Surrogate-model predictions

ML-estimated hybrid DFT (HSE06) gives the tin–vacancy complex (Sn_Ga–V_P) in GaP (remark: shallow levels aren't counted) an E_c − ε(-1/-2) of 0.53 eV.
ML-estimated hybrid DFT (HSE06) gives the gallium–titanium complex (Ga_O–Ti_Ge) in alpha-quartz GeO2 (remark: shallow levels aren't counted) an E_c − ε(0/-1) of 1.59 eV.
estimated hybrid DFT (HSE06) predicts that the boron–hafnium complex (B_Hf–Hf_O) in monoclinic HfO2 (P2_1/c) (remark: shallow levels aren't counted) has an E_c − ε(+5/+3) of 3.4 eV.
ML-predicted hybrid DFT (HSE06) predicts that the nitrogen–nitrogen complex (N_O–N_i) in rutile TiO2 (remark: shallow levels aren't counted) has an E_c − ε(+4/0) of 1.68 eV.
ML-estimated hybrid DFT (HSE06) predicts that the carbon–oxygen complex (C_O–O_i) in alpha-quartz SiO2 (P3_221) (remark: shallow levels aren't counted) has an E_c − ε(-1/-2) of 1.09 eV.
ML-estimated hybrid DFT (HSE06) predicts that the molybdenum–sulfur complex (Mo_Ga–S_O) in beta-Ga2O3 (C2/m) (remark: shallow levels aren't counted) has an E_c − ε(+3/+2) of 2.8 eV.
ML-estimated hybrid DFT (HSE06) gives the silicon–strontium complex (Si_O–Sr_Ga) in ZnGaInO4 (P2/m) (an ordered alloy) (remark: shallow levels aren't counted) an E_c − ε(+3/+1) of 1.03 eV.
ML-predicted hybrid DFT (HSE06) gives the fluorine–vacancy complex (F_Te–V_Te) in ZnTe (remark: shallow levels aren't counted) an E_c − ε(+1/-1) of 0.66 eV.
ML-hybrid DFT (HSE06) gives F on O's site next to S on O's site in hexagonal La2O3 (P-3m1) (remark: shallow levels aren't counted) an E_c − ε(+5/+3) of 4.01 eV.
estimated hybrid DFT (HSE06) gives Hf on Zn's site next to Si on Zn's site in wurtzite ZnO (P63mc) (remark: shallow levels aren't counted) an E_c − ε(+4/+3) of 0.39 eV.
estimated hybrid DFT (HSE06) gives the tin–vacancy complex (Sn_Ge–V_Si) in zinc-blende Si0.5Ge0.5 (an ordered alloy) (remark: shallow levels aren't counted) an E_c − ε(0/-1) of 0.66 eV.
surrogate hybrid DFT (HSE06) gives the tellurium–chromium complex (Te_N–Cr_i) in GaN (remark: shallow levels aren't counted) an E_c − ε(+4/+3) of 3.15 eV.
ML-hybrid DFT (HSE06) predicts that the hafnium–zinc complex (Hf_Y–Zn_Y) in cubic Y2O3 (remark: shallow levels aren't counted) has an E_c − ε(0/-2) of 0.49 eV.
ML-predicted hybrid DFT (HSE06) gives the fluorine–lithium complex (F_Si–Li_i) in Si (remark: shallow levels aren't counted) an E_c − ε(+2/+1) of 0.82 eV.
ML-hybrid DFT (HSE06) gives the lanthanum–tungsten complex (La_Zr–W_Zr) in monoclinic ZrO2 (remark: shallow levels aren't counted) an E_c − ε(-1/-2) of 0.25 eV.
ML-estimated hybrid DFT (HSE06) gives the lanthanum–rhenium complex (La_Hf–Re_Zr) in ordered Hf0.5Zr0.5O2 (Pc) (an ordered alloy) (remark: shallow levels aren't counted) an E_c − ε(-3/-4) of 0.33 eV.